Cd2SeTe(001) with a TiB2 overlayer | ML-r2SCAN meta-GGA | interface energy: 1.95 J/m²
PdCu3 on ZnO(10-10) | ML-r2SCAN meta-GGA | interface energy: 1.42 J/m²
BP(001) with a TiB2 overlayer | ML-r2SCAN meta-GGA | interface energy: 2.52 J/m²
TiSi on CdS(000-1) | ML-r2SCAN meta-GGA | interface energy: -0.10 J/m²
BAs(001) with a ZrCr2 overlayer | ML-r2SCAN meta-GGA | interface energy: 0.26 J/m²
β-Ga2O3(001) with a Pt3Sn overlayer | ML-r2SCAN meta-GGA | interface energy: 1.43 J/m²
InGaP2(110) with a Cu2Sb overlayer | ML-r2SCAN meta-GGA | interface energy: 0.58 J/m²
ScAl3 on Ga2AsP(001) | ML-r2SCAN meta-GGA | interface energy: 0.40 J/m²